Properties predicted by machine learning (not first-principles results):

ML-r2SCAN with HSE06 band edges run on Pt₂Ge on top of 6H-SiC(0001) (remark: this method failed a lab check) finished: n-type SBH = 1.51 eV